ML estimates for known or invented materials:

Crystal  Symmetry  Case  Method  IP [eV]
Sr3USc2P6  C2/m  (20-1) surface, from the bulk band edges  ML-HSE06  4.06